{"formula": "CoTh6Cl15", "sg": "Im-3m, cubic", "xc": "ML-r²SCAN+rVV10", "E_f [eV/atom]": -2.2}
{"formula": "Zn2SnO2", "sg": "I4/mmm, tetragonal", "xc": "ML-r2SCAN meta-GGA", "ħω_p [eV]": 5.1}
{"formula": "I4/mmm Na4OI2(001) on P-4m2 BGaAs2(001) [zincblende (100)]", "xc": "ML-r²SCAN+rVV10", "remark": "this method failed a lab check", "ideal work of separation [J/m^2]": 0.3}
{"formula": "Ca3Si2O7", "sg": "Cmc2_1, orthorhombic", "case": "one calcium and one silicon atom with their lattice sites swapped, charge: 0", "xc": "ML-r2SCAN meta-GGA", "defect formation energy E_form of a closely spaced antisite pair [eV]": 3.9}
{"formula": "InAlCl6", "sg": "R-3, rhombohedral", "xc": "ML-r2SCAN meta-GGA", "high-frequency dielectric constant ε∞ (r2SCAN)": 3.2}
{"formula": "Hf4TaAl3B16", "sg": "Pmm2", "xc": "ML-r2SCAN meta-GGA", "resistivity ρ at 300 K [micro-ohm cm]": 12}
{"formula": "Cu3CaF8", "sg": "P1, triclinic", "xc": "ML-r²SCAN+U and HSE06", "static relative permittivity": 7}
{"formula": "Au50SnBi", "sg": "R-3, rhombohedral", "xc": "ML-r2SCAN meta-GGA", "incompressibility [GPa]": 143}